Q: What does ML-r²SCAN+rVV10 give for F-43m GaP(110) on P42/mnm RuO2(110) (remark: this method failed a lab check)?
A: The work of separation (WoS) is 1.6 J/m².

Q: What does ML-r²SCAN+rVV10 with HSE06 band edges give for a P substitutional on Se in GaSe2 (P1, triclinic) (remark: further charges may be stable)?
A: The trap level E_t − E_v (−/0) is 0.7 eV.